Learned estimates of DFT results for known or invented materials (not first-principles results):

ML-r²SCAN gives BaNb₂Sn₃ [Cmcm, no. 63] a stiffness coefficient c12 of 51 GPa.

ML-r²SCAN gives Zr3Ti2Fe20As10 [R-3] a stiffness coefficient c12 of 93 GPa.

ML-r²SCAN predicts that Li₂VF₆ [P3̄1m, no. 162] has a stiffness coefficient c12 of 42 GPa.

ML-r²SCAN predicts that Cs₂Ra₂(CO₃)₃ [I2₁3, no. 199] has a stiffness coefficient c12 of 29 GPa.

ML-r²SCAN gives PbNd₂CuO₅ [P4/mbm, no. 127] a stiffness coefficient c12 of 105 GPa.

ML-r2SCAN+rVV10 gives K₂Ge₂O₅ [C2/c, no. 15] a stiffness coefficient c12 of 25 GPa.

ML-r²SCAN gives Yb₇ScAl₂Cr₁₄Fe₂Si₁₄ [Pmmn, no. 59] a stiffness coefficient c12 of 41 GPa.

ML-r²SCAN predicts that SiVRuNb [F4̄3m, no. 216] has a stiffness coefficient c12 of 182 GPa.

ML-r2SCAN+U gives Cr₂MoF₈ [P1̄, no. 2] a stiffness coefficient c12 of 45 GPa.

ML-r²SCAN predicts that HgNiO(AsO₄) [C2/c, no. 15] has a stiffness coefficient c12 of 57 GPa.

ML-r²SCAN gives Mg₂TiNi₂Au₂ [P2/m, no. 10] a stiffness coefficient c12 of 98 GPa.

ML-r²SCAN gives GaPF₆ [Fm3̄m, no. 225] a stiffness coefficient c12 of 20 GPa.